Q: What does ML-r²SCAN give for Mo3Fe on amorphous Al2O3 (remark: a learned potential made the glass; this method failed a lab check)?
A: The effective workfunction Φ_eff is 4.01 eV.

Q: What does ML-r²SCAN give for crystalline WZrN₂/amorphous ZrO₂ (remark: a learned potential made the glass; this method failed a lab check)?
A: The effective workfunction Φ_eff is 4.16 eV.

Task: estimate the ML-r²SCAN result for Tc₃Pt/amorphous HfSiO₄ (remark: a learned potential made the glass; this method failed a lab check).
Answer: effective workfunction Φ_eff 4.59 eV

Q: What does ML-r²SCAN give for NbTa/amorphous HfSiO₄, interfacial oxygen 4.5 nm⁻² (remark: a learned potential made the glass; this method failed a lab check)?
A: The effective workfunction Φ_eff is 4.33 eV.

Task: estimate the ML-r²SCAN result for crystalline AlW on amorphous Al2O3 with 2 O/nm² between them (remark: a learned potential made the glass; this method failed a lab check).
Answer: effective workfunction Φ_eff 4.02 eV

Q: What does ML-r²SCAN give for PbNi on amorphous ZrO2 (remark: a learned potential made the glass; this method failed a lab check)?
A: The effective workfunction Φ_eff is 4.21 eV.

Task: estimate the ML-r²SCAN result for crystalline NbC/amorphous ZrO₂, interfacial oxygen 7 nm⁻² (remark: a learned potential made the glass; this method failed a lab check).
Answer: effective workfunction Φ_eff 4.03 eV

Task: estimate the ML-r²SCAN result for Mn₃W/amorphous ZrO₂, interfacial oxygen 7 nm⁻² (remark: a learned potential made the glass; this method failed a lab check).
Answer: effective workfunction Φ_eff 4.59 eV

Q: What does ML-r²SCAN give for crystalline CuRh on amorphous ZrO2 (remark: a learned potential made the glass; this method failed a lab check)?
A: The effective workfunction Φ_eff is 4.70 eV.

Q: What does ML-r²SCAN give for largely disordered Sr/amorphous Al₂O₃, interfacial oxygen 2 nm⁻² (remark: a learned potential made the glass; this method failed a lab check)?
A: The effective workfunction Φ_eff is 3.12 eV.

Q: What does ML-r²SCAN give for crystalline Ni₃Ir/amorphous Al₂O₃, interfacial oxygen 2 nm⁻² (remark: a learned potential made the glass; this method failed a lab check)?
A: The effective workfunction Φ_eff is 5.34 eV.

Task: estimate the ML-r²SCAN result for crystalline V₃PtC₄/amorphous ZrO₂, interfacial oxygen 4.5 nm⁻² (remark: a learned potential made the glass; this method failed a lab check).
Answer: effective workfunction Φ_eff 4.12 eV

Task: estimate the ML-r²SCAN result for Bi3Tc on amorphous HfO2 (remark: a learned potential made the glass; this method failed a lab check).
Answer: effective workfunction Φ_eff 4.33 eV

Task: estimate the ML-r²SCAN result for Zr3Cd on amorphous Al2O3 (remark: a learned potential made the glass; this method failed a lab check).
Answer: effective workfunction Φ_eff 3.69 eV

Q: What does ML-r²SCAN give for Al₃La/amorphous ZrO₂ (remark: a learned potential made the glass; this method failed a lab check)?
A: The effective workfunction Φ_eff is 3.64 eV.

Task: estimate the ML-r²SCAN result for TaAl/amorphous HfO₂ (remark: a learned potential made the glass; this method failed a lab check).
Answer: effective workfunction Φ_eff 3.62 eV